# Machine-learning estimates for possibly hypothetical materials

With ML-DFT (r2SCAN), we obtain for the (11-21) surface of PrCdGa (P-62m) a surface energy of 1.1 J/m2. With ML-DFT (r2SCAN), we obtain for ScCo2Zn10 (Cmcm) a plasma frequency of 2.9 eV. Calculations on the (310) surface of Ca3PtN (Pm-3m) with ML-DFT (r2SCAN) yield a work function of 2.6 eV. Calculations on a substitutional Ni impurity at the Ga site in orthorhombic AgGaS$_2$ with ML-r²SCAN with HSE06 band edges (remark: further charges may be stable) yield a transition level above valence band (+1/0) of 0.3 eV. Calculations on the (0 2 1) facet of Sr$_2$Cu$_3$Ge$_5$ (Ibam) with ML-DFT (r2SCAN) yield a work function of 3.8 eV. With ML-r²SCAN+U, we obtain for LiInCr4O8 (F-43m) a shear modulus of 69 GPa. With ML-DFT (r2SCAN), we obtain for Ni3S2 (R32) (remark: without LO-TO splitting) a highest zone-center phonon frequency of 361 cm-1. Calculations on MoSi$_2$N$_4$ monolayer contacted by TiN(110) with ML-r²SCAN+rVV10 with HSE06 band edges (remark: this method failed a lab check) yield an electron barrier of -0.1 eV. With ML-hybrid DFT (HSE06), we obtain for the (0 1 0) facet of orthorhombic perovskite YScO$_3$ (from the bulk band edges) an ionization energy of 5.6 eV. With ML-DFT (r2SCAN), we obtain for Mg$_2$Zn$_{10}$TcO$_{14}$ (P1) (temperature: 300) a mean lattice thermal conductivity with one isotope of each element at 300 K by the Boltzmann equation in r2SCAN of 19 W/(m K). Calculations on C$_{12}$H$_{12}$Cl$_2$N$_2$O$_4$S (P$\bar{1}$) with ML-r²SCAN+rVV10 yield a mean electron effective mass of 9 m_e. Calculations on a Pa(110) contact to La$_2$Si$_2$O$_7$(001) with ML-r²SCAN+rVV10 with HSE06 band edges (remark: this method failed a lab check) yield an electron barrier of 2.2 eV. With ML-DFT (r2SCAN), we obtain for Ir2ReSe (Im-3m) a shear modulus of 66 GPa. Calculations on an interstitial H atom in MgZn$_2$O$_3$ (Imm2) (in the growth that favours it most) with ML-r²SCAN with HSE06 band edges (remark: further charges may be stable) yield a formation energy with Fermi level in mid gap of 0.6 eV. With ML-hybrid DFT (HSE06), we obtain for La$_4$Y$_4$ScTe$_{10}$Rh (Cmcm) a predicted band gap of 0.0 eV. Calculations on YRh6Ge4 (P-6m2) with ML-DFT (r2SCAN) yield a plasma frequency of 3.1 eV.